Approximate values from a learned model for materials that may not exist (not first-principles results).

[ML-r2SCAN] Ag1 F4 K1 O4 V2 (P2/c, no. 13): mean κ_lat at room temperature with no phonon–isotope scattering (r2SCAN phonon BTE) = 1.17 W/m·K
[ML-HSE06 on a learned potential's paths] BaCo2O4 (P6322), Ba migration by the interstitial mechanism, charge: 2, path: the easiest: migration energy = 0.95 eV
[ML-r2SCAN] Mg5 O15 Sb4 (P1, no. 1), at 300 K: lattice thermal conductivity without isotope scattering = 8.9 W/m·K
[ML-r2SCAN] YNi3Ge2 (P63/mmc): ħω_p = 4.72 eV
[ML-r2SCAN] Ba in W at 700 K: intergranular segregation free energy = -3.07 eV
[ML-r2SCAN] Au6 Fe2 Ga1 (Fmmm, no. 69): formation energy from the elements = 0.00 eV per atom
[ML-r2SCAN+rVV10] AuAlS2 (C2/c) (remark: without LO-TO splitting): top zone-centre optical mode = 480 1/cm
[ML-r2SCAN+rVV10] Cd1 Cs6 Ge1 Sb4 (P2_1/m, no. 11): bulk elastic modulus = 13.5 GPa